Output of a DFT surrogate for real and hypothetical materials (not calculations).

With ML-r²SCAN, we obtain for trigonal CaZnSbBr (P3m1, No. 156) a predicted E_gap of 1.16 eV.
With ML-r2SCAN+rVV10, we obtain for monolayer MoS2 contacted by Fe(110) an unrelaxed interfacial cleavage energy of 1.63 J/m^2.
With ML-r2SCAN, from the Fermi surface, we obtain for triclinic MgAg5Cu4 (P-1, No. 2) an average plasma frequency of 7.86 eV.
With ML-r2SCAN+rVV10, we obtain for orthorhombic Ra6PTe4 (Cmcm, No. 63) an unscreened plasma frequency of 0.80 eV.